Approximate values from a learned model for materials that may not exist (not calculations):

R-3 ZnPdF6(0001) on F-43m ZnS(110) was studied in ML-r2SCAN+rVV10 with HSE06 band edges, where its valence band step from the substrate to the film equals -2.74 eV.

Ba₃P₁₄(010) on 4H SiC(101̄0) was studied in ML-r2SCAN+rVV10 with HSE06 band edges, where its valence band step from the substrate to the film equals 0.28 eV.

C2/m Ga4GeO8(20-1) on P-3m1 MgBr2(0001) was studied in ML-r2SCAN+rVV10 with HSE06 band edges, where its valence band step from the substrate to the film equals -2.22 eV.

Within ML-r2SCAN+rVV10 with HSE06 band edges, BaS₃(100) on MgO(100) is found to have a valence band step from the substrate to the film of 0.64 eV.

Within ML-r2SCAN+rVV10 with HSE06 band edges, RbDyS₂(101̄1) on InP(110) (remark: 4f levels left out) is found to have a valence band step from the substrate to the film of -0.87 eV.

Within ML-r2SCAN+rVV10 with HSE06 band edges, P4/nmm BaHI(001) on F-43m BeTe(110) is found to have a valence band step from the substrate to the film of -0.61 eV.

Within ML-r2SCAN+rVV10 with HSE06 band edges, TlI(010) on Ca₃PN(100) is found to have a valence band step from the substrate to the film of -1.77 eV.

Fd-3m La2Hf2O7(110) on C2/c Nb2O5(111) was studied in ML-r2SCAN+rVV10 with HSE06 band edges, where its valence band step from the substrate to the film equals 0.43 eV.